* Sr6Ca6Sn3Pt3O22 (space group R-3): ML-DFT-HSE06 predicted band gap 3.38 eV
* Ba5TiN4Br2 (space group Amm2): ML-DFT-r2SCAN predicted band gap 1.41 eV
* Fr2NaFeF6 (space group Fm-3m): ML-r2SCAN+U and HSE06 static dielectric constant 7.5
* Al0.8125Ga0.1875N/In0.125Al0.4375Ga0.4375N on GaN(0001): ML-HSE06 with spin–orbit coupling (remark: this method failed a lab check) hole barrier from the first layer into the second -0.31 eV
* Sc2N (space group R-3m): ML-DFT-r2SCAN shear modulus 57 GPa
* largely disordered BaW on amorphous Al2O3 with 4.5 O/nm² between them: ML-DFT-r2SCAN (remark: a learned potential made the glass; this method failed a lab check) effective work function 2.94 eV
* Pd (space group Fm-3m), dilute Zn solute: ML-DFT-r2SCAN heat of solution from its element -1.49 eV
* InGd4O7 (space group Fdd2): ML-DFT-r2SCAN bulk modulus 123 GPa
* CaSc2S4 (space group Pnma), Li on Ca's site: ML-DFT-HSE06 (remark: further charges may be stable) transition level above valence band (+1/0) 0.04 eV
* non-crystalline Te52Ge26Se22: ML-r2SCAN with HSE06's shift (remark: a learned potential made the glass; this method failed a lab check) predicted Tauc gap 0.79 eV
* Li8TaNb7O24 (space group R3), W on Nb's site: ML-r2SCAN with HSE06 band edges (remark: further charges may be stable) transition level above valence band (0/-1) 4.44 eV
* Ho2Sn7Te10 (100) (space group P4/mmm): ML-r2SCAN+rVV10 surface energy 0.36 J/m2